Task: estimate the ML-r²SCAN result for the Ga1 Se8 Te3 Ti4 Zr4 (031) surface [Immm].
Answer: oxygen adsorption energy calculated with the r²SCAN functional -1.6 eV

Task: estimate the ML-r²SCAN result for the (10-12) surface of AlGaFe10Si2Sn6P2 [P3].
Answer: hydrogen adsorption energy calculated with the r²SCAN functional -0.5 eV

Q: What does ML-RPBE give for the Ag3 Hf1 Pd1 Zr3 (02-21) surface [R-3m]?
A: The HCOO adsorption energy (RPBE) is -3.2 eV.

Q: What does ML-r²SCAN give for the Pd2 Rb2 Zn1 (0001) surface [R-3m]?
A: The r²SCAN adsorption energy of H2O is -0.5 eV.

Task: estimate the ML model of the study of adsorption in HSE06 (starting from r2SCAN's structures) result for the (10-10) surface of Sn4C [P6/m].
Answer: E_ads(H) from HSE06 -0.1 eV

Q: What does ML-BEEF-vdW, on RPBE's structures give for the (0001) surface of Ti3Ni3PtAlSi4 [R3m]?
A: The BEEF-vdW oxygen adsorption energy E_ads is -0.8 eV.

Task: estimate the ML model of the study of adsorption in HSE06+D4 (starting from r2SCAN's structures) result for the N4 O2 Ti9 (10-12) surface [P-3c1].
Answer: energy of adsorption of CH3 from the D4-corrected HSE06 hybrid functional -0.6 eV

Q: What does ML-RPBE give for the Ge1 Sn1 Te3 (0001) surface [P-31m]?
A: The CH3 adsorption energy (RPBE) is 1.3 eV.

Q: What does ML-BEEF-vdW, on RPBE's structures give for the Mn2 O5 (20-1) surface [C2/c]?
A: The BEEF-vdW sulfur adsorption energy E_ads is 0.6 eV.

Task: estimate the ML-RPBE result for the (11-22) surface of TmFe3Si2 [P6/mmm].
Answer: H adsorption energy (RPBE) -0.7 eV

Q: What does an ML model of the study of adsorption in HSE06 (starting from r2SCAN's structures) give for the Bi1 Sb1 Se2 Te1 (010) surface [C2221]?
A: The E_ads(Cl) from HSE06 is 0.4 eV.

Q: What does ML-r²SCAN give for the Ga1 Hf2 Re1 (110) surface [Fm-3m]?
A: The hydrogen adsorption energy calculated with the r²SCAN functional is -1.2 eV.